At the ML model of the study of adsorption in HSE06 (starting from r²SCAN's structures) level, Sc$_3$Ga (011) (#71) shows a DFT-HSE06 adsorption energy of atomic sulfur of -3.77 eV. At the ML model of the study of adsorption in HSE06+D4 (starting from r²SCAN's structures) level, the (100) surface of Na3LiNp2S6 (C2/m) shows an energy of adsorption of OH from the D4-corrected HSE06 hybrid functional of 0.67 eV.